# Approximate values from a learned model for possibly hypothetical materials (not simulated directly)

Calculations on P2/c MgWO4(11-1) on P-3m1 Ge2Sb2Te5(0001) with ML-r2SCAN+rVV10 with HSE06 band edges yield a hole barrier from MgWO₄ into Ge₂Sb₂Te₅ of -3.8 eV.

Calculations on triclinic C₈H₁₅ClN₆O₄S (P1̄, No. 2) with ML-r2SCAN+rVV10 yield a formation energy from the elements of -0.3 eV per atom.

Calculations on a (0001)-oriented surface of hexagonal MgZr₆In₂ (P6̄2m, No. 189) with ML-r²SCAN yield a surface energy γ of 1.5 J/m^2.

Calculations on Rb4CdSb2 (R-3m) with ML-r2SCAN+rVV10 yield a predicted E_gap of 1.0 eV.